Learned estimates of DFT results for known or invented materials (not calculations):

ML-r2SCAN+rVV10 run on S3TeZn4 [Pmmm], at 300 K finished: anharmonic linewidth/frequency (heat-capacity-weighted, %) = 1.87
ML-DFT (r2SCAN) run on B2CaO5Sr [Pnma], at 300 K finished: anharmonic linewidth/frequency (heat-capacity-weighted, %) = 2.88
ML-DFT (r2SCAN) run on AuGaO3 [R-3c], at 300 K finished: anharmonic linewidth/frequency (heat-capacity-weighted, %) = 1.63
ML-r2SCAN+rVV10 run on Al4Cu3SbSe6 [P-1], at 300 K finished: anharmonic linewidth/frequency (heat-capacity-weighted, %) = 2.56
ML-DFT (r2SCAN) run on In6O23Sm6Sr3Zn2 [P4/mmm], at 300 K finished: anharmonic linewidth/frequency (heat-capacity-weighted, %) = 4.98
ML-DFT (r2SCAN) run on LuAl3In2PbO10 [P-1], at 300 K finished: anharmonic linewidth/frequency (heat-capacity-weighted, %) = 2.46
ML-r2SCAN+rVV10 run on GeMnS4 [P2/m], at 300 K finished: anharmonic linewidth/frequency (heat-capacity-weighted, %) = 1.15
ML-r2SCAN+rVV10 run on TlAuSe2 [C2/m], at 300 K finished: anharmonic linewidth/frequency (heat-capacity-weighted, %) = 5.60
ML-r2SCAN+rVV10 run on Hg3AsS2Cl5 [P212121], at 300 K finished: anharmonic linewidth/frequency (heat-capacity-weighted, %) = 6.49
ML-DFT (r2SCAN) run on Ac4Gd2S9 [C2/m], at 300 K finished: anharmonic linewidth/frequency (heat-capacity-weighted, %) = 1.99
ML-r2SCAN+U run on BaCoO5Sr2 [I4/mcm], at 300 K finished: anharmonic linewidth/frequency (heat-capacity-weighted, %) = 3.74
ML-r2SCAN+rVV10 run on AsLaSrTe [R3m], at 300 K finished: anharmonic linewidth/frequency (heat-capacity-weighted, %) = 0.72
ML-DFT (r2SCAN) run on AgBi4F16Na3 [I-4], at 300 K finished: anharmonic linewidth/frequency (heat-capacity-weighted, %) = 7.90
ML-r2SCAN+rVV10 run on Na3Se4V [R3c], at 300 K finished: anharmonic linewidth/frequency (heat-capacity-weighted, %) = 7.47
ML-r2SCAN+rVV10 run on As2GaSc [P-4m2], at 300 K finished: anharmonic linewidth/frequency (heat-capacity-weighted, %) = 1.20
ML-DFT (r2SCAN) run on As4Li4Mg3Mn [P4/nmm], at 300 K finished: anharmonic linewidth/frequency (heat-capacity-weighted, %) = 2.77
ML-r2SCAN+U run on O6ReRhZn [P-31c], at 300 K finished: anharmonic linewidth/frequency (heat-capacity-weighted, %) = 2.47
ML-r2SCAN+U run on Ca6Co2CrO22Se6 [C2/m], at 300 K finished: anharmonic linewidth/frequency (heat-capacity-weighted, %) = 3.35
ML-r2SCAN+U run on Cl6NiPt [P-31c], at 300 K finished: anharmonic linewidth/frequency (heat-capacity-weighted, %) = 1.36
ML-DFT (r2SCAN) run on CF2MgO3Sr [P6_3/m], at 300 K finished: anharmonic linewidth/frequency (heat-capacity-weighted, %) = 5.56
ML-DFT (r2SCAN) run on CaIn2Nd2O7 [P-1], at 300 K finished: anharmonic linewidth/frequency (heat-capacity-weighted, %) = 4.52
ML-DFT (r2SCAN) run on Ba4BiIr3O12 [R-3m], at 300 K finished: anharmonic linewidth/frequency (heat-capacity-weighted, %) = 3.33
ML-r2SCAN+U run on HfMoO4 [C2/m], at 300 K finished: anharmonic linewidth/frequency (heat-capacity-weighted, %) = 1.28
ML-DFT (r2SCAN) run on CuAuBr4 [P-1], at 300 K finished: anharmonic linewidth/frequency (heat-capacity-weighted, %) = 5.82